Output of a DFT surrogate for real and hypothetical materials

Y0.5Bi0.5Al0.75Sc0.25O3/PbSnxTi1−xO3 (x = 0.5) grown on PrScO3(001) by an ML model of a dielectric-dependent hybrid + SOC (remark: this method failed a lab check) => conduction band lineup (PbSn0.5Ti0.5O3 measured from Y0.5Bi0.5Al0.75Sc0.25O3) -0.73 eV
Bi6Ni3Cr3NaO23 in #2, Ni_Bi, at the allowed chemical potentials that minimize its formation energy by ML-r²SCAN with HSE06 band edges (remark: further charges may be stable) => E_form (E_F at midgap) 1.90 eV
Sr2(NO3)(OH)3 in P-62m, Li on Sr's site by ML-r²SCAN with HSE06 band edges (remark: further charges may be stable) => (0/−) defect level above the top of the valence band 1.95 eV
Cu4Ba3 in #166 by ML-DFT (r2SCAN) => bulk modulus K 20.7 GPa
a-SbTe (atomic ratio Sb:Te = 20:80) by ML-r²SCAN+rVV10 (remark: a learned potential made the glass) => Young's modulus E 20.5 GPa
2L-CdAlGaS4 by ML-r²SCAN+rVV10 (remark: this method failed a lab check) => ideal work of separation 0.278 J m⁻²
Ga2CdTe4 in #82, Te_i, at the allowed chemical potentials that minimize its formation energy by ML-r²SCAN+rVV10 with HSE06 band edges (remark: further charges may be stable) => E_form (E_F at midgap) 1.95 eV
Al8BiP7 in F-43m by ML-DFT (r2SCAN) => m_h* 0.58 m_0